Surrogate-model predictions

According to ML-r²SCAN+rVV10, KAuO<sub>2</sub>(010) with a Zn<sub>2</sub>SnO<sub>4</sub>(001) [spinel (100)] overlayer has an interface separation energy of 0.93 J/m2. At the ML-r²SCAN+rVV10 level, Pm-3m YbPd(110) on P-421m BaS3(001) (remark: this method failed a lab check: work of separation) shows an interface separation energy of 2.56 J/m2. At the ML-r²SCAN+rVV10 level, Co<sub>2</sub>MnGa(100) with a TaRu(101) overlayer shows an interface separation energy of 4.89 J/m2. At the ML-r²SCAN+rVV10 level, R-3m CuCrO2(1-102) on Fm-3m BaSe(100) shows an interface separation energy of 0.66 J/m2. At the ML-r²SCAN+rVV10 level, R3m InSe(0001) on P-3m1 La2O3(0001) shows an interface separation energy of 0.39 J/m2. At the ML-r²SCAN+rVV10 level, AgInO<sub>2</sub>(01-12) with an AuSn<sub>4</sub>(010) overlayer (remark: this method failed a lab check: work of separation) shows an interface separation energy of 0.9 J/m2. According to ML-r²SCAN+rVV10, BaTe(100) with an Al(111) overlayer (remark: this method failed a lab check: work of separation) has an interface separation energy of 0.53 J/m2. At the ML-r²SCAN+rVV10 level, the NbSi<sub>2</sub>(0001)–Ag(111) interface (remark: this method has passed no lab check, and failed one on pairs that react) shows a work of interfacial separation per unit area of 2.25 J/m2. At the ML-r²SCAN+rVV10 level, Pm-3m TbZn(110) on Fm-3m Pt(100) shows an interface separation energy of 4.81 J/m2. According to ML-r²SCAN+rVV10, P-6m2 MoP(0001) on Fd-3m LaRu2(100) has an interface separation energy of 4.06 J/m2. According to ML-r²SCAN+rVV10, PtSe<sub>2</sub>(0001) with a Pt(100) overlayer has an interface separation energy of 1.82 J/m2. At the ML-r²SCAN+rVV10 level, P-421c Pd4S(100) on I4/mcm TiSb2(101) shows an interface separation energy of 3.1 J/m2. According to ML-r²SCAN+rVV10, TiRu(110) with a PdCu<sub>3</sub>(110) overlayer has an interface separation energy of 3.87 J/m2. According to ML-r²SCAN+rVV10, P6/mmm SrPd5(10-10) on P-62m Pd2Ge(10-10) has an interface separation energy of 3.32 J/m2. At the ML-r²SCAN+rVV10 level, Pt(111) with an Ac(100) overlayer shows an interface separation energy of 4.08 J/m2. According to ML-r²SCAN+rVV10, CaMg<sub>2</sub>N<sub>2</sub>(0001) with a CuAlTe<sub>2</sub>(103) overlayer has an interface separation energy of 0.62 J/m2. At the ML-r²SCAN+rVV10 level, PbSe(111) with a BaHBr(001) overlayer shows an interface separation energy of 0.2 J/m2. According to ML-r²SCAN+rVV10, ZnSiAs<sub>2</sub>(110) with a PtSn<sub>2</sub>(110) overlayer (remark: this method failed a lab check: work of separation) has an interface separation energy of 0.93 J/m2. At the ML-r²SCAN+rVV10 level, Pb<sub>2</sub>O<sub>3</sub>(10-1) with a VFeSb(110) overlayer shows an interface separation energy of 3.58 J/m2. At the ML-r²SCAN+rVV10 level, Cmcm CaTi2O4(001) on Cmcm ZrGe2(001) shows an interface separation energy of 1.34 J/m2. At the ML-r²SCAN+rVV10 level, Ca(100) with a Pd(111) overlayer shows an interface separation energy of 3.19 J/m2. At the ML-r²SCAN+rVV10 level, Cr<sub>2</sub>AlC(0001) with a Hf<sub>2</sub>Te(001) overlayer shows an interface separation energy of 2.71 J/m2. At the ML-r²SCAN+rVV10 level, the TiN(001)–Cu<sub>3</sub>Au(111) interface (remark: this method has passed no lab check, and failed one on pairs that react) shows a work of interfacial separation per unit area of 1.78 J/m2. At the ML-r²SCAN+rVV10 level, hexagonal CdSe(0001)A with a Zr<sub>5</sub>Al<sub>3</sub>C(0001) overlayer (remark: this method failed a lab check: work of separation) shows an interface separation energy of 1.95 J/m2.